| crystal | symmetry | functional | remark | result |
|---|---|---|---|---|
| Ni$_7$FeO$_8$ | #225 | ML-r2SCAN+U | - | shear modulus 95 GPa |
| amorphous SbSeS (atomic ratio Sb:Se:S = 37:39:24) | - | ML-r2SCAN with HSE06's shift | a learned potential made the glass; this method failed a lab check | predicted Tauc gap 1.46 eV |